Surrogate-model predictions for real and hypothetical materials (not calculations).

Compound & Space group & Theory & Phonon contribution to the Helmholtz free energy (T = 100 K) [meV per atom] \\
\hline
CsSm(CO$_3$)$_2$ & C2/c & ML-DFT (r2SCAN) & 92.6 \\
Cs$_2$TeBr$_6$ & Fm$\bar{3}$m & ML-r2SCAN+rVV10 & 2.6 \\
Al4C3 & R-3m & ML-DFT (r2SCAN) & 88.5 \\
Cu$_2$FePO$_6$ & P1 & ML-r2SCAN+U & 75.0 \\
CaMg$_3$Cu$_3$Ni$_9$O$_{16}$ & Pm$\bar{3}$m & ML-DFT (r2SCAN) & 61.9 \\
LuGeTe$_3$ & C2/m & ML-r2SCAN+rVV10 & 10.7 \\
Ir2FeS4 & Fd-3m & ML-DFT (r2SCAN) & 43.5 \\
LaIrIn$_5$ & P4/mmm & ML-DFT (r2SCAN) & 12.1 \\
Y4AlGa3Ge4O20 & P21/c & ML-DFT (r2SCAN) & 71.9 \\
Ca$_2$VRuO$_6$ & P2$_1$/c & ML-DFT (r2SCAN) & 63.3 \\
AuSe$_2$ & Pa$\bar{3}$ & ML-DFT (r2SCAN) & 10.7 \\
Co$_3$O$_2$F$_4$ & P2$_1$/c & ML-r2SCAN+U & 57.2 \\
NbCoGa$_2$ & Pnma & ML-DFT (r2SCAN) & 31.1 \\
YZnGe & P6$_3$mc & ML-DFT (r2SCAN) & 23.0 \\
Mg2Sc2Se5 & C222 & ML-r2SCAN+rVV10 & 27.6 \\
NiCr2O4 & I41/amd & ML-r2SCAN+U & 73.2 \\